Machine-learning estimates, not calculations

thallium(0001)/Pt-terminated delafossite-type PtCoO2(0001) stack / ML-r2SCAN+rVV10 (remark: this method has passed no lab check, and failed one on pairs that react) / work of separation: 3.2 J/m²
I4/mcm Mo5Ge3(110) on P-43m Cu3VSe4(110) / ML-r2SCAN+rVV10 (remark: this method failed a lab check: work of separation) / work of separation: 1.8 J/m²
Pnma IrSi(101) on Fm-3m CaTe(100) / ML-r2SCAN+rVV10 (remark: this method failed a lab check: work of separation) / work of separation: 0.7 J/m²
Fdd2 Y3Ge5(001)/R-3m cesium oxide (10-14) junction / ML-r2SCAN+rVV10 (remark: this method failed a lab check: work of separation) / work of separation: 0.9 J/m²
P-62m tantalum nitride (10-11)/I4/mcm diiron boride (101) junction / ML-r2SCAN+rVV10 / work of separation: 3.2 J/m²
Fm-3m Rh(111) on Ibam Ti6Ge5(110) / ML-r2SCAN+rVV10 / work of separation: 5 J/m²
P-3m1 Ti2O(0001) on 4H SiC(10-10) / ML-r2SCAN+rVV10 (remark: this method failed a lab check: work of separation) / work of separation: 4.8 J/m²
Fd-3m ZrMo2(111)/P6_3mc gallium nitride (10-10) junction / ML-r2SCAN+rVV10 (remark: this method failed a lab check: work of separation) / work of separation: 3.2 J/m²
Al3Sc(111)/titanium disilicide (001) (C54 type) stack / ML-r2SCAN+rVV10 (remark: this method has passed no lab check, and failed one on pairs that react) / work of separation: 2.9 J/m²
P-3m1 hafnium ditelluride (0001)/I4_1/amd scandium vanadate (100) junction / ML-r2SCAN+rVV10 (remark: this method failed a lab check: work of separation) / work of separation: 0.3 J/m²
Pm-3m VRh3(110)/C2/m titanium monoxide (20-1) junction / ML-r2SCAN+rVV10 / work of separation: 3.6 J/m²
F-43m cadmium selenide (110)/Pnma calcium titanate (100) junction / ML-r2SCAN+rVV10 / work of separation: 0.5 J/m²